# Estimates from a network trained on simulations for materials that may not exist

formula & symmetry & functional & cohesive energy [eV/atom] \\
\hline
KTl5O3 & P2/m & ML-r2SCAN & 3.04 \\
Ta2CTl2 & R-3m & ML-r2SCAN+rVV10 & 5.97 \\
CsIn4Bi3 & R-3c & ML-r2SCAN+rVV10 & 2.53 \\
La$_{3}$Ag$_{4}$ & P$\bar{3}$m1 & ML-r2SCAN & 3.55 \\
TlAgZnGeS$_{4}$ & I$\bar{4}$ & ML-r2SCAN+rVV10 & 3.44 \\
LaCuIn$_{6}$ & P4/mmm & ML-r2SCAN & 3.05 \\
CaMnPb10Se4S8 & C2/m & ML-r2SCAN & 3.57 \\
Tb$_{3}$P$_{2}$Se & P$\bar{3}$m1 & ML-r2SCAN & 5.67 \\